Estimated by a model fitted to DFT

crystal, system, functional, binding energy of the neutral pair [eV]
monoclinic HfO2, complex of N replacing an O atom and a Re atom occupying a Hf site, ML-predicted HSE06, 2.88